compound & theory & remark & predicted Tauc gap [eV] \\
\hline
melt-quenched amorphous In₅As₅₄Te₄₁ (at.%) & ML-r2SCAN with HSE06's shift & a learned potential made the glass; this method failed a lab check & 0.7 \\
melt-quenched amorphous Al₄₃Se₅₇ (at.%) & ML-r2SCAN with HSE06's shift & a learned potential made the glass; this method failed a lab check & 2.8 \\
amorphous Zr44Nb37N19 oxide & ML-r2SCAN with HSE06's shift & a learned potential made the glass; this method failed a lab check & 4.1 \\
melt-quenched amorphous (Ta₂O₅)₀.₅₃₃(HfO₂)₀.₃₃₃(Al₂O₃)₀.₁₃₃ & ML-r2SCAN with HSE06's shift & a learned potential made the glass; this method failed a lab check & 4.8 \\
amorphous In68Zn20W12 oxide & ML-r2SCAN with HSE06's shift & a learned potential made the glass; this method failed a lab check & 2.8 \\
melt-quenched amorphous As₁₁S₈₉ (at.%) & ML-r2SCAN with HSE06's shift & a learned potential made the glass; this method failed a lab check & 2.4 \\
melt-quenched amorphous (SiO₂)₀.₆₆₇(La₂O₃)₀.₂₃₅(MgO)₀.₀₉₉ & ML-r2SCAN with HSE06's shift & a learned potential made the glass; this method failed a lab check & 6.4 \\
melt-quenched amorphous Sr₀.₈₅Si₀.₁₅O₀.₇₉₄N₀.₂₃₇ & ML-r2SCAN with HSE06's shift & a learned potential made the glass; this method failed a lab check & 2.9 \\
melt-quenched amorphous (SiO₂)₀.₄₄(HfO₂)₀.₃₃(BaO)₀.₂₃ & ML-r2SCAN with HSE06's shift & a learned potential made the glass; this method failed a lab check & 6.0 \\
melt-quenched amorphous (TiO₂)₀.₈₈₉(La₂O₃)₀.₁₁₁ & ML-r2SCAN with HSE06's shift & a learned potential made the glass; this method failed a lab check & 4.2 \\
melt-quenched amorphous Si₀.₇₅Ca₀.₁₇Al₀.₀₈O₀.₇₁₆N₀.₇₁₆ & ML-r2SCAN with HSE06's shift & a learned potential made the glass; this method failed a lab check & 5.1 \\
melt-quenched amorphous Ti₃₆Te₃₁Se₃₃ (at.%) & ML-r2SCAN with HSE06's shift & a learned potential made the glass; this method failed a lab check & 1.4 \\
amorphous Zn58Ge28W11Al3 oxide & ML-r2SCAN with HSE06's shift & a learned potential made the glass; this method failed a lab check & 3.7 \\
melt-quenched amorphous Sb₆₁P₁₁Te₂₂S₆ (at.%) & ML-r2SCAN with HSE06's shift & a learned potential made the glass; this method failed a lab check & 0.3 \\
melt-quenched amorphous (Y₂O₃)₀.₈₁(La₂O₃)₀.₁₉ & ML-r2SCAN with HSE06's shift & a learned potential made the glass; this method failed a lab check & 5.2 \\
melt-quenched amorphous W₂₂Ge₃₃Sb₁₄Se₃₁ (at.%) & ML-r2SCAN with HSE06's shift & a learned potential made the glass; this method failed a lab check & 1.1 \\
amorphous Bi55Mo39B6 oxide & ML-r2SCAN with HSE06's shift & a learned potential made the glass; this method failed a lab check & 3.6 \\
melt-quenched amorphous Si₀.₆₆Mg₀.₃₄O₀.₇₂₉N₀.₆₂₁ & ML-r2SCAN with HSE06's shift & a learned potential made the glass; this method failed a lab check & 5.1 \\
melt-quenched amorphous In₁₃Sb₂₅Te₆₂ (at.%) & ML-r2SCAN with HSE06's shift & a learned potential made the glass; this method failed a lab check & 0.7 \\
amorphous W18Ga17Ti40Se25 & ML-r2SCAN with HSE06's shift & a learned potential made the glass; this method failed a lab check & 2.6 \\
amorphous As36Zr18Se46 & ML-r2SCAN with HSE06's shift & a learned potential made the glass; this method failed a lab check & 1.5 \\
amorphous Sb5Ga62Se33 & ML-r2SCAN with HSE06's shift & a learned potential made the glass; this method failed a lab check & 0.8 \\
amorphous La95Na5 oxide & ML-r2SCAN with HSE06's shift & a learned potential made the glass; this method failed a lab check & 4.8 \\
amorphous Si64B20Ca16 oxynitride with 13% N & ML-r2SCAN with HSE06's shift & a learned potential made the glass; this method failed a lab check & 6.1 \\